All results below come from a machine-learned surrogate that estimates what the named method would give; none is a calculation or measurement. Some random noise has been added.

In ML-predicted HSE06, the sequential binding energy (energy with which the preformed neutral cluster holds one further neutral interstitial) associated with F at an interstitial site held at the vacancy-dopant cluster In4V in Si (Fd-3m) is about 2.2 eV.
Within the ML-predicted HSE06 approximation, the defect-defect binding energy for the first-neighbour pair formed by one Ag atom in an interstitial position and the Pd interstitial in bixbyite Y2O3 (remark: all defects neutral) takes the value 0.98 eV.
Method: ML-predicted HSE06; property: pair binding energy (neutral charge states, negative if unbound); structure: C substituting for O with Cr occupying one Al site as its nearest neighbour in rhombohedral LaAlO3; value: 2.88 eV.
For a film of RuAl(110) on ζ-Fe2N-type Mo2C(111) with a sheet density of 1.2e15 O atoms per cm² at the interface (remark: this method has passed no lab check, and failed one on pairs that react), we find the ML-predicted r2SCAN+rVV10 relaxed work of separation (impurity left on the energetically preferred surface) to be about 2.21 J/m².
Evaluating the solute segregation energy (energy with the dopant at its preferred interface site less that with it in the semiconductor) for a single S atom replacing Si at the ZrGe2 (C49)/SiGe(110) interface (remark: an idealized interface) with ML-predicted r2SCAN gives -1.98 eV.
When BN (P63/mmc) containing a single Au interstitial and the Al_i defect as nearest neighbours (remark: all defects neutral) is treated with ML-predicted HSE06, the pairwise binding energy is 4.0 eV.
Here the neutral binding energy (referenced to the two isolated neutral defects, positive if pairing is favoured) for the 1NN complex of the Ag interstitial with Sn at a site normally held by Si in SiGe, ordered as zinc blende (the real alloy is random) is given by ML-predicted HSE06 as 0.1 eV.
In the case of Li at an interstitial site bound to a vacant site bordered by one Bi in substitutional positions in Ge (remark: all defects neutral), the stepwise interstitial binding energy from ML-predicted HSE06 is 1.5 eV.
For the segregation energy per atom (most stable interface position minus a position inside the semiconductor) of In substituting for Ge at the junction of CuZn and Ge(001) (remark: an idealized interface), ML-predicted r2SCAN yields -0.86 eV.
Our ML-predicted r2SCAN estimate of the interfacial segregation energy for the Zr interstitial where Bi meets Ge(001) (remark: an idealized interface) is about -1.3 eV.
The relaxed film-substrate work of separation obtained with ML-predicted r2SCAN for Ti(0001)/WC-ended W2C(110) (ζ-Fe2N structure) with 5.0e14 atoms/cm² of B between film and substrate (remark: not checked against measurements) is about 4.9 J/m2.
Turning to the Ge_Si substitutional defect at the interface of ScZn on Si(001) (remark: an idealized interface), the ML-predicted r2SCAN segregation energy per atom (most stable interface position minus a position inside the semiconductor) amounts to -0.2 eV.
Question: For the Au(001)/bixbyite-type Sc2O3(110) interface after the addition of Cl at 11.0 atoms per nm² (remark: not checked against measurements), what is the relaxed separation work (lower of the values for leaving the impurity on the film or on the substrate) in ML-predicted r2SCAN? Answer: 0.3 J/m2.
